Machine-learning estimates, not calculations

| Compound | Case | Method | Result |
|---|---|---|---|
| SiC | P on interstitial sites in the +1 charge state, 3C | ML-estimated HSE06 | energy barrier for diffusion (excluding formation) 1.9 eV |
| ZrO2 | N_O + V_O complex with charge +1, tetragonal | ML-predicted r2SCAN | migration barrier 1.14 eV |